La3YCrS7 (P21); ML-r2SCAN and PBEsol+U; strongest infrared line: 195 cm-1
Rb$_{2}$PuCl$_{5}$ (Pnma, no. 62); ML-r2SCAN+rVV10 and PBEsol+U; strongest infrared line: 171 cm-1
Lu4HfZrMn2O12 (I-4m2); ML-r2SCAN+U+rVV10 and HSE06; strongest infrared line: 327 cm-1
PrGd$_{7}$Mo$_{12}$O$_{48}$ (Cm, no. 8); ML-r2SCAN meta-GGA; strongest infrared line: 834 cm-1
K$_{2}$TaCo$_{5}$As$_{6}$O$_{24}$ (P$\bar{1}$, no. 2); ML-r2SCAN+U and HSE06; strongest infrared line: 806 cm-1
TlBH4 (Pnma); ML-r2SCAN meta-GGA; strongest infrared line: 1914 cm-1
Zn$_{3}$Ir$_{2}$PtF$_{18}$ (R$\bar{3}$, no. 148); ML-PBEsol+U; strongest infrared line: 553 cm-1
Li$_{3}$Al(BO$_{3}$)$_{2}$ (P$\bar{1}$, no. 2); ML-r2SCAN meta-GGA; strongest infrared line: 1331 cm-1
Sc$_{3}$PaP$_{2}$O$_{12}$ (Cmmm, no. 65); ML-r2SCAN+U and HSE06; strongest infrared line: 790 cm-1
BaAlF$_{5}$ (C2/c, no. 15); ML-r2SCAN and HSE06; strongest infrared line: 612 cm-1
Fe$_{2}$Ti$_{2}$O$_{7}$ (P$\bar{6}$2m, no. 189); ML-r2SCAN+U and HSE06; strongest infrared line: 496 cm-1
HoSeI (R3m); ML-r2SCAN meta-GGA; strongest infrared line: 134 cm-1
ReH$_{2}$N$_{3}$ (P2$_{1}$/c, no. 14); ML-r2SCAN+rVV10 and r2SCAN; strongest infrared line: 2279 cm-1
CuZn3O(AsO4)2 (C2/m); ML-r2SCAN and HSE06; strongest infrared line: 772 cm-1
Ca$_{2}$NbSi$_{3}$WO$_{3}$ (I222, no. 23); ML-r2SCAN+U and HSE06; strongest infrared line: 475 cm-1
SrPd(AsO$_{4}$)$_{2}$ (C2/m, no. 12); ML-r2SCAN meta-GGA; strongest infrared line: 738 cm-1
MgCoF$_{4}$ (I4$_{1}$/a, no. 88); ML-r2SCAN+U and HSE06; strongest infrared line: 389 cm-1
Au$_{2}$(Te$_{2}$O$_{5}$)(TeO$_{3}$)$_{2}$ (C2/c, no. 15); ML-r2SCAN meta-GGA; strongest infrared line: 570 cm-1
Ca$_{2}$TlGaF$_{8}$ (Cmmm, no. 65); ML-r2SCAN meta-GGA; strongest infrared line: 363 cm-1
BaSeO$_{3}$ (R3m, no. 160); ML-r2SCAN+U and HSE06; strongest infrared line: 685 cm-1
LaSc3N4 (P2/c); ML-r2SCAN meta-GGA; strongest infrared line: 181 cm-1
Na$_{2}$MoGeO$_{5}$ (P4/nmm, no. 129); ML-r2SCAN meta-GGA; strongest infrared line: 719 cm-1
CePu$_{4}$O$_{10}$ (I4/mmm, no. 139); ML-r2SCAN meta-GGA; strongest infrared line: 276 cm-1
Sr$_{3}$Be$_{14}$Ge$_{14}$Sb$_{21}$P$_{9}$ (Cmc2$_{1}$, no. 36); ML-r2SCAN meta-GGA; strongest infrared line: 461 cm-1